formula, space group, system, method, remark, result
V3InO, Cmcm, -, ML-r²SCAN, without LO-TO splitting, top zone-centre optical mode 494 cm^-1
BaSc4Te7, P-3m1, -, ML-r²SCAN, -, formation energy -1.5 eV per atom
N2O5, P21/m, "migration of the O vacancy, ion charge: -2, path: the easiest", ML-r2SCAN+rVV10 on a learned potential's paths, -, migration energy ΔEm 0.7 eV
ML Bi2Te3 supported on Hf (10-10), -, -, ML-r2SCAN+rVV10, -, energy per unit area to separate the interface into unrelaxed slabs 3.9 J/m²
Ni15O16, R-3m, (10-14)-oriented surface, ML-r²SCAN, -, surface energy per unit area 1.3 J/m²
BaDyMg4O7, P1, -, ML-r2SCAN+U and HSE06, -, total (electronic + ionic) dielectric constant 15
Zr-doped hcp-Co at 750 K, -, -, ML-r²SCAN, -, grain boundary segregation free energy -0.9 eV
Ca2CoF6, P42/mnm, -, ML-r2SCAN+U, -, me* 41 mₑ